Crystal & Theory & Remark & n-type SBH [eV] \\
\hline
Nb$_2$AlC/AlN (0001) interface & ML-r²SCAN with HSE06 band edges & this method failed a lab check & 2.20 \\
InBi/Si (100) interface, with segregated Zn & ML-r²SCAN with HSE06 band edges & this method failed a lab check & 0.56 \\